Estimates, from a fitted model

# ML-estimated elastic stiffness constant C11 [gigapascals]; ML-estimated formation energy [eV per atom]; ML-estimated linear thermal expansion coefficient [×10⁻⁶ K⁻¹]; ML-estimated volume per atom [Å³]; ML-estimated thermal conductivity [W/m·K]
Zn0.08Cd0.92Se: 73, -0.73, 4.4, 28, 4.02
Fe3SrI6PdBr6: 25.5, -0.79, 24, 34, 0.74
I0.08Cl0.92: 12.4, -0.18, 42, 29, 0.87
KCl0.89Br0.11: 39.1, -2.2, 39, 32, 3.60
Cu2.9492In0.9088Be0.1349Co0.0071: 147, -0.04, 18, 13.6, 73
VCoNi: 272, -0.15, 11, 11.5, 29.6
Ti1.4Ni0.6: 189, -0.26, 11, 15.0, 3.01
Tb3Si2InNi: 149, -0.77, 12, 21, 11.1
Pd0.96Au0.04: 236, -0.01, 12, 15.0, 63
I4/mmm B2CLuMn2: 341, -0.50, 10, 10.7, 12.6
ZrSbCl4N: 32.4, -1.4, 21, 27, 0.97
BiAs2: 112, -0.04, 13, 26, 4.79
Pm-3m Rb0.92Mn0.08CdF3: 111, -2.7, 14, 16.7, 2.58
Ag6SeCl8: 38.9, -0.59, 27, 23, 0.258
Fm-3m Zn0.2Pd0.8: 212, -0.29, 13, 14.6, 69
LuNi2Ge2C: 231, -0.46, 11, 13.8, 16.6
CrFe2Ir3: 434, -0.16, 9, 13.2, 30.1
EuTi0.83Nb0.17O3: 302, -3.4, 9, 12.2, 2.74
Sm2Hf2O7: 310, -3.8, 8, 13.5, 1.96
K4BaS2O: 43.9, -1.6, 26, 29, 1.31
La3Ag6Au7: 127, -0.43, 15, 21, 22.8
Bi0.81Sb0.19: 70, -0.01, 13, 35, 7.5
Fe0.51Mn0.49: 189, -0.03, 12, 12.0, 27.1
Pr1.8Nd0.2O3: 213, -3.7, 11, 16.1, 1.99
FeI3: 24.7, -0.30, 28, 36, 1.11
CoGe2: 235, -0.14, 14, 14.4, 33.5
Pd5GeP2: 208, -0.57, 15, 14.5, 16.9
EuTi0.98Nb0.02O3: 325, -3.5, 9, 12.0, 4.15
TlGa0.05In0.95Se2: 41.1, -0.57, 7.3, 28, 0.501
Cs3Tl4RuF18: 39.6, -2.2, 25, 18.2, 0.74
Al0.7Ga0.3Sb: 90, -0.25, 5.1, 29, 16.0
Ca2TaO4: 238, -3.3, 11, 12.9, 3.36